At the ML-r2SCAN+rVV10 level, glassy Si<sub>0.72</sub>Al<sub>0.21</sub>Na<sub>0.07</sub>O<sub>1.79</sub> (remark: a learned potential made the glass) shows an energy of formation ΔE<sub>f</sub> of -3.0 eV atom⁻¹.
At the ML-DFT-r2SCAN level, BaCdFeGaO5 (P212121) shows a shear modulus μ of 43 GPa.
According to ML-DFT-r2SCAN, Sr<sub>24</sub>W<sub>8</sub>PN<sub>31</sub> (#8) (remark: without LO-TO splitting) has an ω<sub>max</sub>(Γ) of 956 cm^-1.
According to ML-r2SCAN, from the Fermi surface, La<sub>3</sub>PSe<sub>2</sub> (#71) has an average plasma frequency of 4.4 eV.
According to ML-DFT-r2SCAN, Fe in the Cu matrix (T = 800 K) has a grain boundary segregation free energy of -0.1 eV.
At the ML-r2SCAN+U level, the (152) B<sub>2</sub>ScF<sub>7</sub> surface (#25) shows an ionisation energy of 7.1 eV.
According to ML-DFT-r2SCAN, Hf<sub>2</sub>Ta<sub>2</sub>O<sub>9</sub> (#64) has a shear modulus μ of 51 GPa.
According to ML-DFT-r2SCAN, a RuSb/Ge(111) Schottky contact has a specific interface energy γ<sub>i</sub> of 0.4 J/m2.
According to ML-DFT-PBEsol, PdCu<sub>4</sub>Ag (#216) has a shear modulus μ of 58 GPa.
At the ML-r2SCAN with HSE06 band edges level, Ru on O's site in Sr3W2O9 (C2/c) (remark: further charges may be stable) shows an E(+1/0) - E<sub>VBM</sub> of 3.0 eV.
According to ML-r2SCAN+U+rVV10, Rb<sub>2</sub>CrBrCl<sub>3</sub> (#41) has an electron effective mass m* of 2.1 m_e.
At the ML-DFT-HSE06 level, Ca<sub>5</sub>Si<sub>2</sub>P (#140) shows an estimated E<sub>gap</sub> of 0.0 eV.